ML estimates:

[ML-r2SCAN] tetragonal Sr2Li7Zn (P-4m2, tetragonal): interband contribution to ε2 at 0.5 eV = 81
[ML-r2SCAN] tetragonal Ti3Mn2V (P4/mmm, tetragonal): smallest principal value of unscreened ħω_p = 2.99 eV